Approximate values from a learned model (not first-principles results).

Calculations on the InxAl1−xAs (x = 0.75)/In0.9375Al0.0625As0.75Sb0.25 heterojunction on GaSb(001) with ML-HSE06 with spin–orbit coupling (remark: this method failed a lab check) yield a conduction band discontinuity ΔE_c (positive if higher in In0.9375Al0.0625As0.75Sb0.25) of -0.17 eV.
With ML-HSE06 with spin–orbit coupling, we obtain for In0.1875Ga0.8125P/Hg0.3125Zn0.6875S on InAs(001) (remark: this method failed a lab check) a conduction band discontinuity ΔE_c (positive if higher in Hg0.3125Zn0.6875S) of -0.29 eV.
With ML-HSE06 with spin–orbit coupling, we obtain for the AlP1−xSbx (x = 0.125)/Si heterojunction on ZnSe(110) (remark: this method failed a lab check) a conduction band discontinuity ΔE_c (positive if higher in Si) of -0.15 eV.
With ML-HSE06 with spin–orbit coupling, we obtain for InAs0.9375Sb0.0625/Al0.625Ga0.375Sb on InAs(001) (remark: this method failed a lab check) a conduction band discontinuity ΔE_c (positive if higher in Al0.625Ga0.375Sb) of 1.36 eV.
Calculations on GaAs0.75Sb0.25/In0.25Al0.75As0.8125P0.1875 on GaAs(001) with ML-HSE06 with spin–orbit coupling (remark: this method failed a lab check) yield a conduction band discontinuity ΔE_c (positive if higher in In0.25Al0.75As0.8125P0.1875) of 0.11 eV.
With ML-HSE06 with spin–orbit coupling, we obtain for the AlxGa1−xAs (x = 0.75)/In0.0625Ga0.9375As0.1875P0.8125 heterojunction on GaAs(001) (remark: this method failed a lab check) a conduction band discontinuity ΔE_c (positive if higher in In0.0625Ga0.9375As0.1875P0.8125) of -0.06 eV.
With ML-HSE06 with spin–orbit coupling, we obtain for the InxGa1−xAs (x = 0.25)/In0.25Al0.75As0.4375Sb0.5625 heterojunction on InAs0.625P0.375(001) (remark: this method failed a lab check) a conduction band discontinuity ΔE_c (positive if higher in In0.25Al0.75As0.4375Sb0.5625) of 1.11 eV.
With ML-HSE06 with spin–orbit coupling, we obtain for the In0.1875Al0.0625Ga0.75As/Al0.75Ga0.25As0.875P0.125 heterojunction on GaAs(001) (remark: this method failed a lab check) a conduction band discontinuity ΔE_c (positive if higher in Al0.75Ga0.25As0.875P0.125) of 0.31 eV.
With ML-HSE06 with spin–orbit coupling, we obtain for the InAs1−xSbx (x = 0.125)/In0.875Al0.125As0.75Sb0.25 heterojunction on InP(001) (remark: this method failed a lab check) a conduction band discontinuity ΔE_c (positive if higher in In0.875Al0.125As0.75Sb0.25) of 0.24 eV.
With ML-HSE06 with spin–orbit coupling, we obtain for the GaAs1−xSbx (x = 0.4375)/AlxGa1−xAs (x = 0.375) heterojunction on GaAs(001) (remark: this method failed a lab check) a conduction band discontinuity ΔE_c (positive if higher in Al0.375Ga0.625As) of 0.13 eV.
With ML-HSE06 with spin–orbit coupling, we obtain for ZnSe0.6875Te0.3125/ZnS0.5Se0.5 on Ge(110) (remark: this method failed a lab check) a conduction band discontinuity ΔE_c (positive if higher in ZnS0.5Se0.5) of -0.18 eV.
Calculations on the GaSb/In0.5625Al0.4375As0.5Sb0.5 heterojunction on InP(110) with ML-HSE06 with spin–orbit coupling (remark: this method failed a lab check) yield a conduction band discontinuity ΔE_c (positive if higher in In0.5625Al0.4375As0.5Sb0.5) of -0.10 eV.
With ML-HSE06 with spin–orbit coupling, we obtain for the In0.4375Ga0.5625As0.5625P0.4375/Hg0.125Zn0.5Cd0.375Se heterojunction on InP(001) (remark: this method failed a lab check) a conduction band discontinuity ΔE_c (positive if higher in Hg0.125Zn0.5Cd0.375Se) of -0.12 eV.
Calculations on In0.25Al0.5Ga0.25Sb/In0.375Al0.625Sb on GaSb(001) with ML-HSE06 with spin–orbit coupling (remark: this method failed a lab check) yield a conduction band discontinuity ΔE_c (positive if higher in In0.375Al0.625Sb) of 0.05 eV.
Calculations on the InxGa1−xP (x = 0.5)/ZnS0.625Se0.25Te0.125 heterojunction on GaAs(001) with ML-HSE06 with spin–orbit coupling (remark: this method failed a lab check) yield a conduction band discontinuity ΔE_c (positive if higher in ZnS0.625Se0.25Te0.125) of 0.05 eV.
With ML-HSE06 with spin–orbit coupling, we obtain for the AlAs1−xSbx (x = 0.3125)/InP heterojunction on GaAs0.75Sb0.25(001) (remark: this method failed a lab check) a conduction band discontinuity ΔE_c (positive if higher in InP) of -0.44 eV.